## amorphous Ge$_{48}$S$_{47}$Si$_5$
ML-r²SCAN with HSE06's shift results
remark: a learned potential made the glass; this method failed a lab check
predicted Tauc-plot optical bandgap: 0.82 eV

## amorphous Si70Ti15Fe15 oxide
ML-r²SCAN with HSE06's shift results
remark: a learned potential made the glass; this method failed a lab check
predicted Tauc-plot optical bandgap: 4.78 eV

## amorphous ZnO-doped PbO (19 mol% ZnO)
ML-r²SCAN with HSE06's shift results
remark: a learned potential made the glass; this method failed a lab check
predicted Tauc-plot optical bandgap: 2.60 eV

## amorphous Se$_{53}$Sb$_{23}$Ge$_{17}$Nb$_7$
ML-r²SCAN with HSE06's shift results
remark: a learned potential made the glass; this method failed a lab check
predicted Tauc-plot optical bandgap: 1.16 eV

## amorphous Bi$_{65}$As$_{30}$P$_5$
ML-r²SCAN with HSE06's shift results
remark: a learned potential made the glass; this method failed a lab check
predicted Tauc-plot optical bandgap: 0.68 eV

## amorphous Ge24Ga12Ag56S8
ML-r²SCAN with HSE06's shift results
remark: a learned potential made the glass; this method failed a lab check
predicted Tauc-plot optical bandgap: 1.16 eV

## amorphous Ta52Sr21Si21W6 oxide
ML-r²SCAN with HSE06's shift results
remark: a learned potential made the glass; this method failed a lab check
predicted Tauc-plot optical bandgap: 4.72 eV

## amorphous As$_{41}$Ge$_{34}$Se$_{25}$
ML-r²SCAN with HSE06's shift results
remark: a learned potential made the glass; this method failed a lab check
predicted Tauc-plot optical bandgap: 0.73 eV

## amorphous Se$_{52}$Ti$_{23}$Ge$_{21}$Ga$_4$
ML-r²SCAN with HSE06's shift results
remark: a learned potential made the glass; this method failed a lab check
predicted Tauc-plot optical bandgap: 1.46 eV

## amorphous Se$_{70}$Sb$_{18}$S$_{12}$
ML-r²SCAN with HSE06's shift results
remark: a learned potential made the glass; this method failed a lab check
predicted Tauc-plot optical bandgap: 1.30 eV

## amorphous HfO$_2$-ZrO$_2$-TeO$_2$-TiO$_2$ (32 mol% ZrO$_2$, 12 mol% TeO$_2$ and 8 mol% TiO$_2$, balance HfO$_2$)
ML-r²SCAN with HSE06's shift results
remark: a learned potential made the glass; this method failed a lab check
predicted Tauc-plot optical bandgap: 4.24 eV

## amorphous Nb$_2$O$_5$-Ta$_2$O$_5$-HfO$_2$ (molar ratio 41.3:24:34.7)
ML-r²SCAN with HSE06's shift results
remark: a learned potential made the glass; this method failed a lab check
predicted Tauc-plot optical bandgap: 4.32 eV

## amorphous HfO$_2$-Nb$_2$O$_5$-TiO$_2$ (molar ratio 49.1:22.7:28.2)
ML-r²SCAN with HSE06's shift results
remark: a learned potential made the glass; this method failed a lab check
predicted Tauc-plot optical bandgap: 4.22 eV

## amorphous Nb$_2$O$_5$-TiO$_2$-SiO$_2$-Sc$_2$O$_3$ (molar ratio 31.7:36.6:22.5:9.2)
ML-r²SCAN with HSE06's shift results
remark: a learned potential made the glass; this method failed a lab check
predicted Tauc-plot optical bandgap: 4.26 eV

## amorphous Te$_{39}$Se$_{31}$Ge$_{30}$
ML-r²SCAN with HSE06's shift results
remark: a learned potential made the glass; this method failed a lab check
predicted Tauc-plot optical bandgap: 0.84 eV

## amorphous Al70Si27Hf3 oxide
ML-r²SCAN with HSE06's shift results
remark: a learned potential made the glass; this method failed a lab check
predicted Tauc-plot optical bandgap: 6.05 eV